Estimates, from a fitted model

# ML-estimated band gap [electron-volts]; ML-estimated formation enthalpy [eV per atom]; ML-estimated dielectric constant ε_∞; ML-estimated incompressibility [gigapascals]
Gd2NiRuO6: 0.82 -2.5 6.3 172
tetragonal KAlBr4 (P-42c): 5.72 -1.7 2.68 10.0
Y2Ir2MoO10: 0.92 -2.2 6.4 165
CsSrTeO3F: 4.24 -2.4 3.05 31.5
SnAs2O7: 4.08 -1.6 3.04 66
Tl4TeSe5: 0.94 -0.25 12.0 25.2
K2Sn2I3Br3 (Pm-3m): 1.59 -1.1 5.4 16.2
P0.94Se0.06: 1.32 -0.05 8.7 21.0
rhombohedral Al0.8In1.2O3 (R-3c): 4.21 -2.5 3.69 201
Ge0.2Si1.8Cl2O3: 6.57 -2.5 2.33 19.3
Ba0.8Sr0.2NdInO4 (P21/c): 3.93 -2.9 4.22 123
RbGd3Se5: 1.99 -2.0 6.2 40.9
Hg2ZnS3: 1.34 -0.48 7.1 63
Rb2PtBr3Cl3: 1.88 -1.3 3.56 14.3
Mg2Al2O5: 7.51 -3.3 2.85 185
Tb0.08Ce2.92Mg0.5SiS7: 2.40 -2.0 5.4 66